Estimated by a model fitted to DFT

| formula | system | method | migration energy [eV] |
|---|---|---|---|
| 4H-SiC | Cr_int(+3) | ML-estimated HSE06 | 2.92 |